Estimates, from a fitted model

# ML-estimated band gap energy [eV]; ML-estimated modulus of rigidity [GPa]
Pd0.5Be0.5BF5 | 3.55 14.6
Ni2Rb3Br11 | 1.20 6.2
RbTi0.55W1.45O6 | 3.28 41.3
Zn3BP0.6Nb0.4O7 | 3.96 38.7
AuCo2KO5 | 1.39 36.5
Ca4SiAs4 | 1.34 30.8
NaSmP2O6 | 6.00 33.9
Pb0.4Ca0.3Sr0.282Ba0.018MoO4 | 3.50 31.4
Tb3PrS6 | 2.25 36.8
In1.2Sb0.8Bi3Se7I | 1.00 15.7
Co0.1Fe0.9Sb2S4 | 0.90 18.2
K0.15Na0.85SnP | 1.03 20.4
Bi3InSe0.03Te5.97 | 0.24 15.4
TiRe0.005S1.995 | 0.76 28.4
Ca2.7Ba0.3AsP | 1.76 28.6
Bi4CuV3O12 | 1.44 43.9